Machine-learning estimates for known or invented materials (not simulated directly).

We ran ML-r²SCAN+rVV10 with HSE06 band edges on orthorhombic GaO₂H(100)/cubic MnS(100) and found that its valence offset (film less substrate) is -3.8 eV.
When amorphous Hf0.6B0.4O1.8 on GaN is calculated with ML-r²SCAN with hybrid band edges (remark: a learned potential made the glass; this method failed a lab check), the electron barrier is 2.6 eV.